Q: What does ML-r2SCAN give for EuGa2Se2S2 in Cccm, no. 66?
A: The G-modulus is 23.2 GPa.

Task: estimate the ML-r2SCAN result for La2TaMn5CoSn10 in P4/mmm, no. 123.
Answer: compression modulus 69 GPa

Q: What does ML-r2SCAN give for Sc3BeB3S in P3m1?
A: The G-modulus is 121 GPa.

Task: estimate the ML-r2SCAN+rVV10 result for a neutral vacancy on the Se sublattice in LiIn2Al2As3Se2 in I-4m2, no. 119 (selenium chemical potential at its upper limit).
Answer: energy of formation 3.36 eV

Task: estimate the ML model of a dielectric-dependent hybrid with spin–orbit coupling result for the strontium stannate/LaLu0.25Sc0.75O3 interface, strained to PbSn0.5Ti0.5O3 (001) (remark: this method failed a lab check).
Answer: conduction band discontinuity ΔE_c (positive if higher in LaSc0.75Lu0.25O3) 2.69 eV

Task: estimate the ML-HSE06 with spin–orbit coupling result for the Sn0.09375Si0.90625/Si0.4375Ge0.53125Sn0.03125 interface, strained to Si0.5Ge0.5 (110) (remark: this method failed a lab check).
Answer: valence band discontinuity ΔE_v (positive if higher in Si0.90625Sn0.09375) -0.26 eV

Task: estimate the ML-r2SCAN+rVV10 result for germanium selenide monolayer on a copper (111) electrode.
Answer: rigid work of separation 1.21 J m⁻²

Q: What does ML-r2SCAN+rVV10 give for Li4Ag2PoTe2 in P-3m1, no. 164?
A: The electron band mass is 0.164 m_e.